Surrogate-model predictions

Compound  Space group  System  Theory  Migration barrier [eV]
GaP  F-43m  Y migration by the vacancy mechanism, zinc-blende, on Ga's site, paired with a vacancy of Ga, charge -3  ML-estimated r2SCAN meta-GGA  2.36
In2O3  Ia-3  W migration by the interstitial mechanism, bixbyite, charge +6  surrogate r2SCAN meta-GGA  1.8
zinc-blende CdTe  -  La interstitial migration, q=+3  ML-estimated r2SCAN meta-GGA  1.1
polar orthorhombic HfO2  -  vacancy-assisted diffusion of substitutional Se on O sites, q=+2  ML-r2SCAN meta-GGA  1.99
diamond-cubic C  -  vacancy-assisted diffusion of substitutional Nb on C sites, q=+1  ML-estimated HSE06 hybrid DFT  9.8
GeO2  P42/mnm  Fe migration by the interstitial mechanism, rutile, charge +3  ML-predicted HSE06 hybrid DFT  0.76
zinc-blende BN  -  Cr interstitial migration, q=+2  estimated r2SCAN meta-GGA  2.54
zinc-blende ZnTe  -  S interstitial migration, q=-2  ML-predicted r2SCAN meta-GGA  1.25
zinc-blende GaSb  -  vacancy-assisted diffusion of substitutional Ni on Ga sites, q=+2  ML-HSE06 hybrid DFT  1.65
rhombohedral AlLaO3  -  Zr interstitial migration, q=+4  surrogate HSE06 hybrid DFT  2.92
zinc-blende BAs  -  Cu interstitial migration, q=0  ML-estimated HSE06 hybrid DFT  0.95
β-Ga2O3  -  Fe interstitial migration, q=+1  ML-r2SCAN meta-GGA  0.11
θ-Al2O3  -  Si interstitial migration, q=+2  ML-predicted r2SCAN meta-GGA  0.97
ZrO2  P42/nmc  Ti migration by the interstitial mechanism, tetragonal, charge +3  estimated r2SCAN meta-GGA  2.3
zircon-type HfSiO4  -  W interstitial migration, q=0  ML-estimated r2SCAN meta-GGA  1.08
rock-salt TiN  -  vacancy-assisted diffusion of substitutional Zr on N sites  ML-predicted r2SCAN meta-GGA  4.26
MoS2  P63/mmc  H migration by the interstitial mechanism, bulk 2H, charge -1  ML-r2SCAN meta-GGA  0.67
zircon-type ZrSiO4  -  Zn interstitial migration, q=0  ML-predicted r2SCAN meta-GGA  0.33
wurtzite GaN  -  H interstitial migration, q=-1  ML-estimated r2SCAN meta-GGA  1.34
4H-SiC  -  Fe interstitial migration, q=+3  surrogate r2SCAN meta-GGA  2.78
Ir  Fm-3m  Fe migration by the vacancy mechanism, fcc, on Ir's site, paired with a vacancy of Ir  surrogate r2SCAN meta-GGA  2.4
wurtzite ZnO  -  vacancy-assisted diffusion of substitutional C on O sites, q=-2  estimated r2SCAN meta-GGA  2.73
diamond-cubic Si  -  Sb interstitial migration, q=0  estimated r2SCAN meta-GGA  0.75
rhombohedral TaLiO3  -  Fe interstitial migration, q=+3  surrogate r2SCAN meta-GGA  1.91
orthorhombic Si2N2O  -  Ti interstitial migration, q=+4  ML-predicted HSE06 hybrid DFT  1.25
ordered ferroelectric Hf0.5Zr0.5O2  -  Re interstitial migration, q=+2  surrogate r2SCAN meta-GGA  2.53
AlAs  F-43m  O migration by the interstitial mechanism, zinc-blende, charge 0  ML-predicted r2SCAN meta-GGA  2.21
orthorhombic YF3  -  Sb interstitial migration, q=+5  ML-estimated r2SCAN meta-GGA  2.34